compound  space group  system  theory  remark  result
Hf4PtSi5  Pmmn  (001) facet  ML-r2SCAN meta-GGA  -  surface energy per unit area 1.6 J m-2
amorphous indium-lithium-tellurium (45 at.% In, 24 at.% Li and 31 at.% Te)  -  -  ML-r2SCAN+rVV10  a learned potential made the glass  formation energy per atom (E_form) -0.4 eV per atom
BaMo3Se4  P-1  (100) facet  ML-r2SCAN+rVV10  -  ionisation energy 3.7 eV
Ba3P2S8  I4122  -  ML-r2SCAN+rVV10  without LO-TO splitting  highest Γ-point phonon frequency 578 1/cm
LiI(100) on Sb(0001)  -  -  ML-r2SCAN+rVV10  this method failed a lab check  work of separation W_sep 0.3 J m-2
Li6AsCl3  P-4  Cl on As's site  ML-HSE06 hybrid DFT  further charges may be stable  E(1+/0) - E_VBM 2.2 eV
MnFeIr4  C2/m  -  ML-r2SCAN meta-GGA  -  E_f -0.2 eV per atom
palmierite-type strontium orthovanadate  -  substitutional fluorine on the oxygen site  ML-r2SCAN with HSE06 band edges  further charges may be stable  E(1+/0) - E_VBM 3.6 eV